Task: estimate the ML-r2SCANh result for barium chromate (I41/a, No. 88).
Answer: optical permittivity ε_opt 3.36

Task: estimate the ML-DFT (r2SCAN) result for SiO2/HfO2 (amorphous, oxide dipole layer with Cs/Po = 50/50) (remark: a learned potential made the glass; this method failed a lab check; the HfO2 is largely crystalline).
Answer: ΔVth -1.611 V